# Properties predicted by machine learning for real and hypothetical materials

We ran ML-r2SCAN and HSE06 on Dy8Re7IrO28 in Aea2 and found that its optical polarizability is 55.6 Å³ per formula unit.
We ran ML-r²SCAN on MgTi6Ir in P-1 and found that its second-order elastic constant C11 is 193 GPa.
When Rb3Bi2Br9 in R-3c is calculated with ML-r2SCAN + SOC, the coefficient α of the SOC-induced valence-band spin splitting is 0.0000 eV Å.
We ran ML-r2SCAN+U on YCa7Mn6Pt2O22 in P1 and found that its P(EF) is 100 %.
We ran ML-r2SCAN+U shifted to the HSE06 gap on Na11LiMn4O16 in I-42m and found that its Abbe number Vd is 17.3.
When LaBSc2S6 in R3 is calculated with ML-r²SCAN, the bandgap calculated with spin–orbit coupling (SOC) is 1.91 eV.
When Nb6Si5O in C2/m is calculated with ML-r²SCAN, the ε2 at 5 eV excluding the intraband (Drude) term is 11.1.
When the YFeO3(100) surface in Pbcm is calculated with ML-r²SCAN, the estimated surface gap is 2.13 eV.
We ran ML-r²SCAN on YbTaO4 in C2/c and found that its Debye velocity is 3.15 km s⁻¹.
We ran ML-r²SCAN on Y4FeSb8Rh7 in Pbca and found that its spin polarisation of the current is 14 %.
When MnP4 in C2221 (at 300 K) is calculated with ML-r²SCAN, the κ-weighted median phonon speed is 4.51 km s⁻¹.
When U4CoSi8Rh7 in P2 is calculated with ML-r²SCAN, the colour parameter L* is 75.7.